Approximate values: calculated results with some random noise added.

Going by approximate hybrid DFT (HSE06), the ε(0/-) − E$_v$ for the F$_{\mathrm{i}}$-Cl$_{\mathrm{C}}$ associate in 4H-silicon carbide should be 3.21 eV.
For Be on Al's site next to Si on Al's site in wurtzite AlN (P63mc), the approximate hybrid DFT (HSE06) binding energy of the complex (positive = bound) for neutral defects is about 5.3 eV.
Based on approximate r2SCAN+rVV10 with HSE06 band edges, the E$_v$(GeSe) - E$_v$(In$_2$Se$_3$-oct) for monolayer In2Se3-oct stacked on monolayer GeSe (remark: unreliable, as it has next to no gap; this method failed a lab check: barrier for holes) is estimated at about 1.53 eV.
If you need the work of separation W$_{sep}$ without relaxation for crystalline Nb$_3$TaC$_4$ in contact with a-HfSiO$_4$, with 7 interfacial O atoms per nm² (remark: a learned potential made the glass), approximate DFT (r2SCAN) gives 1.66 J m-2.
The binding energy of the complex (positive = bound) for neutral defects that approximate hybrid DFT (HSE06) assigns to the Ga$_{\mathrm{Sb}}$-Ga$_{\mathrm{Sb}}$ associate in zinc blende gallium antimonide (remark: Ga_Sb(0) may not be converged) is 0.18 eV.
The table lists the approximate r2SCAN with HSE06 band edges n-type SBH for a film of Sn on ZnSe(001) (remark: this method failed a lab check: a barrier's change between two contacts on one III–V crystal; this method failed a lab check: a barrier's change between two nitrides or other such compounds on Si or Ge) as 1.0 eV.
With the approximate r2SCAN with HSE06 band edges functional, the p-type SBH for a film of Y$_5$Si$_3$ on Si(111), with interfacial Cl (remark: this method failed its lab check) works out to 1.18 eV.
We report the approximate DFT (r2SCAN) ε(+/0) − E$_v$ for Mg on Al's site next to Zn on Al's site in α-Al2O3 (R-3c) as -0.53 eV.
